Rough figures, taken from calculations and perturbed at random

{"compound": "Si", "space_group": "Fd-3m", "system": "Sb migration by the interstitial mechanism, diamond-cubic, charge +1", "method": "approximate HSE06", "remark": "In r2SCAN a form with the displaced host atom further from the guest, or the host further rearranged, lies up to 0.3 eV below the lowest compact form", "energy barrier for diffusion (excluding formation) (in all three dimensions) [eV]": 0.92}
{"compound": "BN", "space_group": "F-43m", "system": "H interstitial and Be occupying one B site side by side", "method": "approximate HSE06", "pair binding energy for a Fermi level at the valence band's top [eV]": 1.94}
{"compound": "wurtzite GaN", "system": "empty N lattice site as a nearest neighbour of a single Ca atom replacing Ga", "method": "approximate HSE06", "energy lowering upon pairing, Ca_Ga(0) + v_N(+1) → Ca_Ga–v_N(+1) [eV]": 1.53}
{"compound": "bixbyite Y2O3", "system": "Ge on the Y site next to a missing O atom", "method": "approximate HSE06", "ε(-2/-3) − E_V [eV]": 5.21}
{"compound": "monoclinic ZrO2", "system": "Nb_Zr-V_O complex", "method": "approximate HSE06", "thermodynamic -2/-3 level above the valence band [eV]": 5.27}
{"compound": "wurtzite AlN", "space_group": "P63mc", "system": "nearest-neighbor pair of Li in place of one Al atom and a Ge_Al substitution", "method": "approximate HSE06", "Fermi-level-dependent binding energy at mid-gap [eV]": 1.36}
{"compound": "bulk 2H-MoS2", "system": "Ti substituting for Mo adjacent to F substituting for S", "method": "approximate HSE06", "neutral complex dissociation energy [eV]": 1.87}
{"compound": "bixbyite Sc2O3", "system": "complex of substitutional Mg on the Sc sublattice and a Mg_Sc substitution", "method": "approximate HSE06", "binding energy (attraction positive) for Mg_Sc(0) + Mg_Sc(0) → Mg_Sc–Mg_Sc(0) [eV]": 0.79}
{"compound": "AlAs", "system": "diffusing Ga interstitials carrying total charge +1, zinc-blende", "method": "approximate r2SCAN", "hopping barrier for long-range diffusion (in all three dimensions) [eV]": 1.21}
{"compound": "α-CaF2", "system": "one F atom in an interstitial position as a nearest neighbour of F at an interstitial site", "method": "approximate HSE06", "remark": "the host may rearrange around F_i(+1)", "binding energy for E_F pinned at the host's own trapped hole's level [eV]": 0.09}
{"compound": "GeO2", "space_group": "P3121", "system": "C interstitial in charge state +4, α-quartz", "method": "approximate r2SCAN", "remark": "r2SCAN's barrier changed by +0.40 eV from the smaller supercell to the larger, so it may not be converged in the cell's size; In r2SCAN a form with the displaced host atom further from the guest, or the host further rearranged, lies up to 0.3 eV below the lowest compact form", "kinetic barrier to long-range diffusion (in all three dimensions) [eV]": 1.14}
{"compound": "zinc-blende GaAs", "system": "one H atom in an interstitial position adjacent to Be occupying one Ga site", "method": "approximate HSE06", "association energy for Be_Ga(-1) + H_i(+1) → Be_Ga–H_i(0) [eV]": 0.69}